Crystal  Space group  Case  Functional  4ph percentage of the scattering rate of heat-carrying modes
Ni3InSbO3  Cc  for T = 300 K  ML-r²SCAN  10.7
MgTeO3  Pnma  at 300 K  ML-r²SCAN  6.3
Sr3P3N7  P2/c  for T = 300 K  ML-r²SCAN  6.5
ZnBa2GeSe2Te2  Pmn21  for T = 300 K  ML-r²SCAN  10.1
Ba3Mg4O14  Immm  at 300 K  ML-r²SCAN  15.1
lanthanum bromide  I4/mcm  for T = 300 K  ML-r²SCAN+rVV10  7.0
Mg3Si11  Cm  for T = 300 K  ML-r²SCAN  10.4
In2VO8As  I-4m2  for T = 300 K  ML-r²SCAN  12.6
gallium monoxide  P63/mmc  for T = 300 K  ML-r²SCAN+rVV10  6.6
Sr3Ga3AsTi2O14  P321  at 300 K  ML-r²SCAN  16.9
Ra3Sr2Ga12CoO24  Imm2  at 300 K  ML-r²SCAN  13.3
BeZnHgGe2As6  Pban  at 300 K  ML-r²SCAN  13.8